{"formula": "monolayer GaTe on AuAl2(111)", "xc": "ML-r2SCAN+rVV10 with HSE06 band edges", "remark": "this method failed a lab check", "electron barrier [eV]": 0.56}
{"formula": "rhombohedral Mg5Sc2CdS9 (magnesium scandium cadmium sulfide)", "sg": "No. 148", "xc": "ML-r2SCAN+rVV10", "hole mass [m_e]": 1.01}
{"formula": "C24H22Na2O12P4", "sg": "P-1", "xc": "ML-DFT-HSE06", "estimated band gap [eV]": 3.95}
{"formula": "PtRe on amorphous ZrO2", "xc": "ML-DFT-r2SCAN", "remark": "a learned potential made the glass", "unrelaxed work of separation [J/m²]": 2.05}
{"formula": "interface between AlCa and amorphous HfSiO4, interfacial oxygen 2 nm⁻²", "xc": "ML-DFT-r2SCAN", "remark": "a learned potential made the glass; this method failed a lab check", "effective work function [eV]": 3.72}
{"formula": "Pmmn Ag3Sn(100) on Fd-3m LaRu2(110)", "xc": "ML-r2SCAN+rVV10", "remark": "this method failed a lab check", "work of separation [J/m²]": 2.62}
{"formula": "hexagonal Ca-Sn-Al compound Ca10SnAl3", "sg": "No. 194", "case": "Al/Ca site exchange, charge: 0", "xc": "ML-DFT-r2SCAN", "energy to exchange two nearby atoms [eV]": 1.22}
{"formula": "BaNd2S4", "sg": "Pnma", "xc": "ML-DFT-r2SCAN", "hole mass [m_e]": 1.18}
{"formula": "TiSi2(111) (Fddd) on monoclinic InGa3N4(010) [wurtzite (11-20)]", "xc": "ML-r2SCAN+rVV10 with HSE06 band edges", "remark": "this method failed a lab check", "electron barrier [eV]": 0.13}
{"formula": "La3In on AlN(000-1)", "xc": "ML-r2SCAN with HSE06 band edges", "remark": "this method failed a lab check", "electron barrier [eV]": 2.32}
{"formula": "tetragonal SrPtGe2B2O10", "sg": "No. 114", "xc": "ML-PBE0", "estimated band gap [eV]": 4.58}
{"formula": "AlLaLuOxNy glass (Al:La:Lu = 54:30:16, O:N = 68:32)", "xc": "ML-DFT-r2SCAN", "remark": "a learned potential made the glass", "static dielectric constant": 16.2}